NaAgSnCl4 (space group Imma) | ML-r2SCAN+rVV10 | hole mass (along c): 1.61 m_e
La2H4S (space group R-3m) | ML-r2SCAN meta-GGA | hole mass (along c): 2.00 m_e
Rb3LiCr2O8 (space group P-3m1) | ML-r2SCAN meta-GGA | hole mass (along c): 7.9 m_e
CsKO (space group P4/nmm) | ML-r2SCAN+rVV10 | hole mass (along c): 3.4 m_e
CaBGa3O7 (space group Cmm2, no. 35) | ML-r2SCAN meta-GGA | hole mass (along c): 6.0 m_e
K4La2In2I3Br9 (space group P21/c) | ML-r2SCAN+rVV10 | hole mass (along c): 1.70 m_e
CaLuO4Ac (space group Pnma, no. 62) | ML-r2SCAN meta-GGA | hole mass (along c): 2.86 m_e
Fr7Cs7Pd7NF45 (space group C2/m) | ML-r2SCAN meta-GGA | hole mass (along c): 25.3 m_e
sodium bismuth tungsten oxide NaBiW2O8 (space group I-4, no. 82) | ML-r2SCAN meta-GGA | hole mass (along c): 5.0 m_e
LiSbF4 (space group P2/m) | ML-r2SCAN+rVV10 | hole mass (along c): 2.11 m_e
lanthanum gallium oxide La3GaO6 (space group R-3, no. 148) | ML-r2SCAN meta-GGA | hole mass (along c): 4.1 m_e
stannite-type InZn2CuSe4 | ML-r2SCAN meta-GGA | hole mass (along c): 0.83 m_e
calcium strontium silicide CaSrSi (space group Pnnm, no. 58) | ML-r2SCAN meta-GGA | hole mass (along c): 1.26 m_e
In4ScMgEr9S22 (space group Imma, no. 74) | ML-r2SCAN meta-GGA | hole mass (along c): 1.78 m_e
Mg4PNSe (space group Cmcm, no. 63) | ML-r2SCAN meta-GGA | hole mass (along c): 0.43 m_e
K6TaCd2Ge2Cl18 (space group Pnma) | ML-r2SCAN+rVV10 | hole mass (along c): 6.7 m_e
rubidium protactinium selenide Rb3PaSe4 (space group Cmmm, no. 65) | ML-r2SCAN+rVV10 | hole mass (along c): 1.11 m_e
MgZnF4 (space group Cmc21) | ML-r2SCAN meta-GGA | hole mass (along c): 6.3 m_e
Li2GeO3 (space group Cmc21, no. 36) | ML-r2SCAN meta-GGA | hole mass (along c): 3.2 m_e
TiThGeO6 (space group P42nm, no. 102) | ML-r2SCAN meta-GGA | hole mass (along c): 2.45 m_e
ZrBaH2Cl8 (space group P-1, no. 2) | ML-r2SCAN+rVV10 | hole mass (along c): 4.1 m_e
potassium strontium cadmium hydride K2SrCd2H8 (space group R-3m, no. 166) | ML-r2SCAN meta-GGA | hole mass (along c): 1.73 m_e
rubidium magnesium bromide Rb3MgBr5 (space group I4/mcm, no. 140) | ML-r2SCAN+rVV10 | hole mass (along c): 4.9 m_e
sodium nickel tin oxide NaNiSnO4 (space group Imma, no. 74) | ML-r2SCAN+U | hole mass (along c): 2.04 m_e
TlIn4Cl5 (space group I4/m) | ML-r2SCAN+rVV10 | hole mass (along c): 0.270 m_e
strontium manganese bismuth hydride SrMnBiH (space group P4/nmm, no. 129) | ML-r2SCAN meta-GGA | hole mass (along c): 3.8 m_e
ZnMn2(PO4)2 (space group C2/c) | ML-r2SCAN+U | hole mass (along c): 5.9 m_e
lutetium scandium oxide LuScO3 (space group Cmcm, no. 63) | ML-r2SCAN meta-GGA | hole mass (along c): 0.81 m_e
Cs2MgMn2Sn3S10 (space group I-4m2) | ML-r2SCAN+rVV10 | hole mass (along c): 10.9 m_e
Cs2ReF5Cl (space group I4mm) | ML-r2SCAN+rVV10 | hole mass (along c): 31 m_e
C10H14B2Cl4N2O4Pt (space group P-1, no. 2) | ML-r2SCAN+rVV10 | hole mass (along c): 3.7 m_e
In3Al13S21 (space group Cm) | ML-r2SCAN+rVV10 | hole mass (along c): 4.8 m_e